Estimated by a model fitted to DFT

Formula	Theory	Remark	Work of separation [J m⁻²]
P4/mmm FeNi(001) on P-43m Cu3TaS4(100)	surrogate r²SCAN+rVV10	this method failed a lab check: work of separation	1.7
ZrPtGe (100) on top of CuAl₂ (101)	surrogate r²SCAN+rVV10	-	3.4
YB₂ (112̄0) on top of Hf₂Te (001)	surrogate r²SCAN+rVV10	-	1.8
In (001) on top of body-centered cubic W (111)	surrogate r²SCAN+rVV10	-	3
TiN (001) on IrO₂ (100)	surrogate r²SCAN+rVV10	this method has passed no lab check, and failed one on pairs that react	2.8
NdSe (100) on top of YbIn (110)	surrogate r²SCAN+rVV10	-	1.2
Ti₂GaN (0001) on top of MgAu (111)	surrogate r²SCAN+rVV10	-	3.4
I4/mcm CoSn2(100) on Pbam Y4C5(010)	surrogate r²SCAN+rVV10	-	2.2
YNi₂ (100) on top of TiNiSn (110)	surrogate r²SCAN+rVV10	this method failed a lab check: work of separation	3.2
HfB₁₂ (100) on top of β-Co (100)	surrogate r²SCAN+rVV10	-	4.7
Ca₃SiO (100) on top of AlTaO₄ (010)	surrogate r²SCAN+rVV10	-	1.2
P6/mmm ScB2(0001) on Fm-3m ScAs(100)	surrogate r²SCAN+rVV10	-	2.4
K (110) on top of Cu₃Sn (021)	surrogate r²SCAN+rVV10	-	1.1
P41212 SiO2(100) on R-3m BaGeF6(10-10)	surrogate r²SCAN+rVV10	-	1.4
Cu₆Sn₅ (100) on top of Ir (111)	surrogate r²SCAN+rVV10	-	3.3
Ni₃Sn₄ (100) on top of InGaO₃ (101̄2)	surrogate r²SCAN+rVV10	this method failed a lab check: work of separation	1.5
TbZn (110) on top of Hf₃Ge₂ (100)	surrogate r²SCAN+rVV10	-	2.7
Pnma HfSi(001) on P63/mmc Co(0001)	surrogate r²SCAN+rVV10	-	3.2
Im-3m Na(110) on I41/amd BaCu2O2(100)	surrogate r²SCAN+rVV10	this method failed a lab check: work of separation	0.7
Ir₂P (110) on top of CdO (100)	surrogate r²SCAN+rVV10	this method failed a lab check: work of separation	1.3
MoSi₂ (101) on top of ZrGe (010)	surrogate r²SCAN+rVV10	-	2.9
R-3m Sb2Te3(0001) on Fm-3m Cs2PbCl6(111)	surrogate r²SCAN+rVV10	-	0.2
Ir₂Si (001) on top of Ho (0001)	surrogate r²SCAN+rVV10	-	4.5
Fm-3m NaBr(110) on Pbcn Rh2S3(001)	surrogate r²SCAN+rVV10	-	0.6
BaAgP (101̄0) on top of ZrS₂ (0001)	surrogate r²SCAN+rVV10	-	0.6
Pm-3m CoAl(100) on P63/mmc LaSeF(10-12)	surrogate r²SCAN+rVV10	this method failed a lab check: work of separation	2.4
hexagonal C (0001) on top of WSi₂ (001)	surrogate r²SCAN+rVV10	-	0.5
Fd-3m NdMg2(110) on P63/m Ti3Se4(10-10)	surrogate r²SCAN+rVV10	-	1.7
Ti₄O₅ (100) on top of SiC (100) [F4̄3m]	surrogate r²SCAN+rVV10	this method failed a lab check: work of separation	4.2
SrAl₄O₇ (100) on top of tetragonal GeO₂ (100)	surrogate r²SCAN+rVV10	-	0.5
Ni₃Si (100) on top of TbAs (100)	surrogate r²SCAN+rVV10	-	2.8
TaB (001) on top of Hf (101̄1)	surrogate r²SCAN+rVV10	-	4.7